Estimates, from a fitted model

For each compound: ML-estimated hardness H [HV]; ML-estimated shear modulus G [GPa]; ML-estimated total thermal conductivity [W/(m K)]
FeSb<sub>2</sub>Te<sub>4</sub> is 110 14.8 1.18
NdTe12 is 99 15.7 3.23
PdTaVMoW is 645 94 17.9
NbCuSnS<sub>3</sub> is 243 32.4 0.99
GdRh3Se is 398 53 9.1
Pt<sub>0.65</sub>Au<sub>0.35</sub> is 129 56 65
GePt<sub>3</sub> is 332 59 1.50
ordered Si<sub>0.5</sub>Sn<sub>0.5</sub>Ti is 724 64 16.2
dizirconium carbide (Zr<sub>2</sub>C) (Pbcn, orthorhombic) is 873 70 28.2
Fm-3m YNbCu2O6 is 728 52 2.25
Cu<sub>3</sub>AsS<sub>3</sub> is 218 14.5 0.85
Ag<sub>1.94</sub>Au<sub>0.06</sub>S (P2<sub>1</sub>/c, monoclinic) is 34.7 10.8 0.306
Pt0.99Rh0.01As2 is 1108 96 14.8
TiO(ClO3)2 is 230 16.6 1.88
Os2Te5 is 437 62 3.54
InZn<sub>2</sub> is 142 19.6 88
Mg0.2Ga0.8B2 is 1833 101 31.3
Ir<sub>3</sub>Ge<sub>2</sub> is 873 84 8.8
CeFe2Si2 is 806 68 6.4
Ti<sub>2</sub>Al<sub>0.8</sub>Sn<sub>0.2</sub>C is 555 109 30.8
GeAg<sub>2</sub>HgSe<sub>3</sub>S is 143 13.5 0.281
TaNbGaMo is 688 87 18.7
MgMnCrCoCu is 415 55 7.4
ZnSc<sub>2</sub>GeSe<sub>6</sub> is 329 24.0 1.51